Calculated results with some random noise added

monoclinic HfO2 (P21/c), vacancy of Hf next to a vacancy of O / approximate HSE06 hybrid DFT (remark: the host may rearrange around v_Hf–v_O(+1); the host may rearrange around v_Hf–v_O(0)) / (+/0) defect level above the top of the valence band: 1.23 eV
4H-SiC, diffusion of interstitial W, charge state 0 / approximate r2SCAN meta-GGA / migration energy for two-dimensional diffusion in the (0 0 1) plane: 2.74 eV